Values estimated by a neural network for real and hypothetical materials:

ML-r2SCAN+rVV10 run on amorphous Al53Hf26W21 oxide (remark: a learned potential made the glass) finished: formation energy = -3.05 eV/atom
ML-r2SCAN+rVV10 run on YWSiOx glass (Y:W:Si = 47:36:17) (remark: a learned potential made the glass) finished: formation energy = -3.06 eV/atom